ML-r2SCAN predicts that the (10-1) face of C2Fe14Ga3Tb2 in C2/m, #12 has a H adsorption energy (r2SCAN) of -0.83 eV. ML-r2SCAN+D4 predicts that YMo2N3 in Immm has a modulus of rigidity (G) of 136 GPa. ML-r2SCAN gives Na6S4Zn in P6_3mc, #186 a high-frequency dielectric constant ε∞ of 3.60. ML-r2SCAN predicts that amorphous Si90Al10 oxynitride with 27% N (remark: a learned potential made the glass) has an energy of formation of -2.33 eV per atom. ML-r2SCAN predicts that La3Pt2Sc6Sn3 in R-3, #148 has an intraband plasma frequency of 1.54 eV. ML-r2SCAN predicts that a neutral vacancy on the Sc sublattice (V_Sc) in Cu2GaIrSc4 in R-3m, #166 (Sc-rich) has a formation energy of 2.02 eV. ML-r2SCAN+rVV10 gives Cl18Cs9KNa2Rb6 in Cm, #8 a formation energy from the elements of -2.24 eV per atom. ML-r2SCAN+rVV10 predicts that Cl and Hg on each other's sites in Rb5Hg2BiPb2Cl26 in P-1 (charge: 0) has an energy required to interchange two atoms on nearby lattice sites of 1.58 eV. ML-r2SCAN+rVV10 gives Cl6H10HfN10O in P-1, #2 a me* of 14.2 mₑ. ML-r2SCAN+U gives FeNi6O7 in P6_3/mmc, #194 a bulk modulus K of 208 GPa. ML-r2SCAN+rVV10 with HSE06 band edges gives a vacancy on the Sn sublattice (V_Sn) in As3GaNa2SnTe5 in P-1, #2 (in the growth that favours it most) (remark: further charges may be stable) a formation energy ΔEf with the Fermi level at the center of the bandgap of 0.84 eV. ML-r2SCAN+rVV10 gives a neutral vacancy on the Se sublattice (V_Se) in K2NpSe3 in C2/m, #12 (Se-rich) a formation energy of 3.59 eV.